{"compound": "tetragonal TiAl (101) on cubic LiF (100)", "method": "ML-r²SCAN+rVV10", "remark": "this method failed a lab check", "separation work [J/m²]": 0.36}
{"compound": "Ba", "space_group": "P6/mmm", "system": "Co at infinite dilution", "method": "ML-r2SCAN", "solution energy relative to the elemental solute [eV]": 1.25}
{"compound": "non-crystalline Si₀.₄₃B₀.₄Al₀.₁₇O₁.₇₁₅", "method": "ML-r²SCAN+rVV10", "remark": "a learned potential made the glass", "E [GPa]": 50.8}
{"compound": "cubic Al (110) contact on trigonal Te (101̄0), fit 2", "method": "ML-r²SCAN+rVV10 with HSE06 band edges", "remark": "this method failed a lab check", "n-SBH [eV]": 0.30}
{"compound": "Zn₄Ga₃SbMo₂O₁₆", "space_group": "P1̄", "system": "H interstitial (Hᵢ)", "method": "ML-HSE06", "remark": "further charges may be stable", "(+/0) thermodynamic transition level above the valence band edge [eV]": 2.07}
{"compound": "NiLaCoO4", "space_group": "P212121", "method": "ML-r²SCAN+U", "hole eff. mass [m_0]": 3.12}
{"compound": "junction between Ag₀.₅K₀.₅NbO₃ and SrTi₀.₇₅Zr₀.₂₅O₃, coherently strained to (001)-oriented CaZr₀.₅Ge₀.₅O₃", "method": "an ML model of a dielectric-dependent hybrid + spin-orbit coupling", "remark": "this method failed a lab check", "conduction-band edge of SrZr₀.₂₅Ti₀.₇₅O₃ above that of K₀.₅Ag₀.₅NbO₃ [eV]": 0.65}
{"compound": "SrMg4Pd", "space_group": "Cmcm", "system": "(130) surface", "method": "ML-r2SCAN", "work function [eV]": 3.23}
{"compound": "crystalline Mn₃Ag in contact with a-HfO₂, with 7 O/nm² at the interface", "method": "ML-r2SCAN", "remark": "a learned potential made the glass", "unrelaxed W_sep [J/m²]": 2.50}
{"compound": "AgMg₂GaSe₄", "space_group": "I4̄2m", "system": "neutral vacant Se site (Va(Se)), Se-rich", "method": "ML-r²SCAN+rVV10", "E_f [eV]": 3.25}
{"compound": "TiSi₂ (010) (Fddd) contact on cubic Mg₃NF₃ (100)", "method": "ML-r²SCAN+rVV10 with HSE06 band edges", "remark": "this method failed a lab check", "n-SBH [eV]": 2.21}
{"compound": "hexagonal MoP (101̄1) on rhombohedral Pt₃Te₄ (0001)", "method": "ML-r²SCAN+rVV10", "remark": "this method failed a lab check", "separation work [J/m²]": 1.58}
{"compound": "tetragonal CuAlS₂ (110)/tetragonal CaCrO₄ (100) interface", "method": "ML-r²SCAN+rVV10 with HSE06 band edges", "valence-band edge of CuAlS₂ above that of CaCrO₄ [eV]": 2.66}
{"compound": "MnZn2Mg", "space_group": "I4/mmm", "method": "ML-PBEsol", "bulk modulus [GPa]": 91}
{"compound": "In₁₅Bi₁₇MoAs₁₈", "space_group": "R3̄", "method": "ML-r²SCAN+rVV10", "predicted energy gap [eV]": 0.00}
{"compound": "Sr₅Cu₆Si₅Ag₄S₂₀(112̄) surface", "space_group": "C2/c", "method": "ML-r²SCAN+rVV10", "surface energy per unit area [J/m²]": 0.64}
{"compound": "MnMo2", "space_group": "Fd-3m", "method": "ML-r2SCAN", "bulk modulus [GPa]": 193}
{"compound": "NiCd₄O₅", "space_group": "Cmc2₁", "method": "ML-r²SCANh", "ΔEf [eV atom⁻¹]": -1.17}
{"compound": "non-crystalline Nb₀.₅₅La₀.₄₅O₂.₀₅", "method": "ML-r²SCAN+rVV10", "remark": "a learned potential made the glass", "density (d) [g/cm³]": 5.42}
{"compound": "amorphous Hf56Sr44 oxide", "method": "ML-r²SCAN+rVV10", "remark": "a learned potential made the glass", "density (d) [g/cm³]": 7.06}
{"compound": "HfTcSi₃", "space_group": "Immm", "method": "ML-r2SCAN", "ΔEf [eV atom⁻¹]": -0.54}
{"compound": "Cs₂Te", "space_group": "P6₃/mmc", "method": "ML-r²SCAN+rVV10", "remark": "without LO-TO splitting", "top zone-centre optical mode [cm^-1]": 105}
{"compound": "Sr₅CaTe₆", "space_group": "C2/m", "method": "ML-r²SCAN+rVV10", "remark": "without LO-TO splitting", "top zone-centre optical mode [cm^-1]": 166}
{"compound": "Fm-3m Au(111) on F-43m CuI(110)", "method": "ML-r²SCAN+rVV10 with HSE06 band edges", "remark": "this method failed a lab check", "n-SBH [eV]": 1.85}
{"compound": "YBi₂", "space_group": "Fddd", "system": "Bi–Y antisite pair, charge: 0", "method": "ML-r2SCAN", "close anti-site pair energy [eV]": 3.03}
{"compound": "K4Tl3CoO8", "space_group": "R-3m", "method": "ML-r2SCAN", "hole eff. mass [m_0]": 3.4}
{"compound": "YGa₂ on β-Ga₂O₃ (100)", "method": "ML-r2SCAN", "interfacial energy [J/m²]": -1.41}
{"compound": "GeMo₂Se₆", "space_group": "P4/mbm", "method": "ML-r2SCAN", "predicted energy gap [eV]": 0.03}
{"compound": "hexagonal Ti (0001) on tetragonal LaOF (001)", "method": "ML-r²SCAN+rVV10", "remark": "this method failed a lab check", "separation work [J/m²]": 1.82}
{"compound": "Bi₂Te₂S", "space_group": "R3̄m", "system": "neutral vacant Te site (Va(Te)), Te-rich", "method": "ML-r2SCAN", "E_f [eV]": 1.74}
{"compound": "Ta₄Ni₂Rh₃Ir₇", "space_group": "P4̄m2", "system": "Ir–Rh antisite pair, charge: 0", "method": "ML-r2SCAN", "close anti-site pair energy [eV]": -0.16}
{"compound": "La₃Al₂C", "space_group": "I4/mmm", "method": "ML-r2SCAN", "ΔEf [eV atom⁻¹]": -0.28}